Estimates, from a fitted model

# ML-estimated a-axis length [Å]; ML-estimated Debye characteristic temperature [kelvin]; ML-estimated incompressibility [GPa]; ML-estimated formation enthalpy [eV/atom]; ML-estimated volume per atom [Å³/atom]
NaNi0.2Ca0.8Zn2F7 (Fd-3m): 8.4 376 73 -3.0 12.39
Cs2LiSmBr6 (Fm-3m): 10.8 146 17.1 -2.2 34.6
Lu2MgSe2S2 (Fd-3m): 10.7 237 69 -2.0 25.0
CuNbSe2 (P63/mmc): 3.79 235 81 -0.75 18.75
SmNi4P12 (Im-3): 8.3 533 139 -0.52 14.79
NaLiHgS2 (P-3m1): 4.22 222 33.9 -1.0 20.8
La2Cu2SiO7 (P-421m): 7.1 423 123 -2.7 12.74
CoPdSb6 (Im-3): 9.3 238 85 -0.21 24.2